Please note that all values here are machine-learned estimates of the indicated method's results, not actual calculations or measurements. Some random noise has been added.

Our estimated HSE06 hybrid DFT estimate of the total cluster binding energy for a complex of one vacancy and one S and three P on adjoining lattice sites in diamond-cubic Ge (Fd-3m) (remark: all defects neutral) is about 6.5 eV.
If you need the overall cluster binding energy (all species neutral, positive when more stable than the fully separated parts) for the Zn2V cluster in diamond-cubic Ge (Fd-3m, cubic), estimated HSE06 hybrid DFT gives about 2.21 eV.
The stepwise interstitial binding energy for the complex formed when one aluminum atom in an interstitial position joins the vacancy-dopant cluster P2V in Si (remark: all defects neutral), according to estimated HSE06 hybrid DFT, is about 5.4 eV.
With estimated HSE06 hybrid DFT, the total neutral-cluster binding energy for the vacancy-dopant cluster Bi2In2V in diamond cubic silicon (No. 227) is about 6.72 eV.
Estimated HSE06 hybrid DFT puts the total neutral-cluster binding energy for a single N2In2V defect in diamond cubic silicon at 7.5 eV.
Note that the estimated HSE06 hybrid DFT total vacancy-dopant binding energy for a cluster of two N and one Zn substituted next to a vacancy in α-germanium (remark: all defects neutral) is 4.2 eV.
The entry for the V_Si-Naᵢ complex in Si records the estimated HSE06 hybrid DFT binding energy Eb for neutral defects (energy cost of separating the pair) as 2.0 eV.
Estimated HSE06 hybrid DFT puts the binding energy Eb (energy cost of separating the pair) for neutral pair from neutral constituents for Ca on Si's site next to interstitial Mo in diamond cubic Si (Fd-3m) at 2.6 eV.
According to estimated HSE06 hybrid DFT, the trap binding energy (last interstitial only, all species neutral, positive if trapped) for the complex formed when zinc at an interstitial site joins a vacancy whose nearest neighbours include four N in diamond cubic Si (Fd-3m) equals 1.4 eV.
Result for a defect pair of an interstitial manganese atom and an aluminum substitutional on silicon in zinc-blende Si₀.₅Ge₀.₅ (ordered alloy), estimated HSE06 hybrid DFT level, binding energy (neutral pair from neutral constituents, isolated defects minus complex): about 1.7 eV.
At the estimated HSE06 hybrid DFT level, the interstitial-to-cluster binding energy for the defect in Ge made by adding sodium at an interstitial site to the BiV cluster (remark: all defects neutral) is about 1.58 eV.
For a single scandium interstitial attached to the vacancy-dopant cluster In4V in Si-I (remark: all defects neutral), we find the estimated HSE06 hybrid DFT binding energy of the added interstitial to be about 1.32 eV.
The estimated HSE06 hybrid DFT prediction for the capture energy (drop in energy on adding one neutral interstitial to the neutral cluster) of the defect in Ge (germanium) made by adding the Li_i defect to a monovacancy with two Sn substituted in its first shell is 1.15 eV.
Modelling Be replacing Si complexed with In replacing Ge (Be_{Si}–In_{Ge}) in zinc-blende GeSi (an ordered alloy) with estimated HSE06 hybrid DFT, one finds that the binding energy of the complex (energy cost of separating the pair) for neutral defects is about 0.6 eV.
The entry for the complex formed when the Pt_i defect joins a vacancy whose nearest neighbours include four N in silicon (Si) (remark: all defects neutral) records the estimated HSE06 hybrid DFT binding energy of the added interstitial as 0.00 eV.
Estimated HSE06 hybrid DFT | the magnesium–silver complex (Mg<sub>Ge</sub>–Ag<sub>Ge</sub>) in zinc-blende GeSi (ordered alloy phase) | binding energy for neutral defects (positive means attraction) | 0.2 eV
Within the estimated HSE06 hybrid DFT approximation, the incremental binding energy (separate cluster and interstitial minus the combined complex, all neutral) for one ruthenium atom in an interstitial position attached to the dopant-decorated vacancy Be4V in diamond cubic Si (Fd-3m) takes the value 2.9 eV.
